Neither calculated nor measured, every value below is a machine-learned model's estimate of what the named method would find. Some random noise has been added.

Checked the estimated r2SCAN meta-GGA separation energy per unit area (after relaxation, impurity kept on the side that minimizes the energy) for the In(101)/MoSi-terminated Mo₃Si(001) stack with B at 10.9 atoms per nm² between the layers (remark: not checked against measurements) and got 1.4 J/m2.
Method: estimated r2SCAN meta-GGA; property: segregation energy (dopant energy at the best interface site minus that inside the semiconductor); structure: TaB on SiGe(110) with a single As atom replacing Si at the interface (remark: an idealized interface); value: -0.3 eV.
Note that the estimated r²SCAN+rVV10 work of adhesion (energy per area to part the interface into relaxed surfaces, leaving the impurity where the energy is lower) for Ni(111) on β-gallia-type Al₂O₃(100) with F at an areal density of 12.3 nm^-2 where the two meet (remark: this method failed a lab check: a work of adhesion's change between two substrates) is about 0.6 J/m2.
Using estimated HSE06 hybrid DFT, we find that the pair binding energy (neutral defects, isolated defects minus complex) for the Br_Ge–In_Si complex in zinc blende Si0.5Ge0.5 (F-43m, an ordered alloy) is about 2.13 eV.
